Machine-learning estimates, not calculations

Compound  Theory  Remark  Ideal work of separation [J m-2]
niobium tetratelluride (111) [P4/mcc] grown on iridium(111) [Fm-3m]  surrogate r²SCAN+rVV10  -  2.3
arsenic(0001) [R-3m] grown on yttrium oxyfluoride (0001) [R-3m]  surrogate r²SCAN+rVV10  this method failed a lab check: work of separation  0.43
indium monoselenide (0001) [R3m] grown on RbLuSe₂(0001) [R-3m]  surrogate r²SCAN+rVV10  -  0.27
CuZn(110)/lithium chloride (110) (rock salt type)  surrogate r²SCAN+rVV10  this method failed a lab check: a work of adhesion's change between two substrates  0.41
Ti₂AlN(0001) [P6₃/mmc] grown on strontium tungstate (001) [I4₁/a]  surrogate r²SCAN+rVV10  this method failed a lab check: work of separation  2.02
iridium(110) [Fm-3m] grown on thorium(IV) nitride (01-15) [R-3m]  surrogate r²SCAN+rVV10  this method failed a lab check: work of separation  2.73
bismuth(01-12) [R-3m] grown on titanium dioxide (101) [P4₂/mnm]  surrogate r²SCAN+rVV10  this method failed a lab check: work of separation  0.34
TiN(001) on OsO2(101) (rutile structure)  surrogate r²SCAN+rVV10  this method has passed no lab check, and failed one on pairs that react  2.57
AgLaOS(001) [P4/nmm] grown on tungsten diselenide (0001) [P6₃/mmc]  surrogate r²SCAN+rVV10  -  0.75
P6/mmm YB2(10-10) on P6322 Ni3N(11-21)  surrogate r²SCAN+rVV10  -  4.78
gallium germanium telluride (0001) [R-3m] grown on calcium oxide (100) [Fm-3m]  surrogate r²SCAN+rVV10  -  0.33
Pnma ZrPtGe(101) on P63/mmc Ho(0001)  surrogate r²SCAN+rVV10  -  3.47
Fm-3m Th(100) on Pm-3n Mo3Ga(110)  surrogate r²SCAN+rVV10  -  3.82
ruthenium aluminide (110)/V-terminated vanadium aluminum carbide (0001) (211 MAX type)  surrogate r²SCAN+rVV10  this method has passed no lab check, and failed one on pairs that react  5.22
dimolybdenum carbide (111) [Pbcn] grown on NdPdBi(110) [F-43m]  surrogate r²SCAN+rVV10  this method failed a lab check: work of separation  2.61
Pm-3m NbO(100) on Fd-3m ScNi2(111)  surrogate r²SCAN+rVV10  -  3.91